Estimates from a network trained on simulations (not simulated directly):

We ran ML-r2SCAN on Na5ReO6 (C2/m) and found that its estimated smallest direct gap including spin–orbit coupling (SOC) is 2.67 eV.
We ran ML-HSE06 on Ra4Sb2SiS11 (P-3m1) and found that its estimated smallest direct gap including spin–orbit coupling (SOC) is 1.27 eV.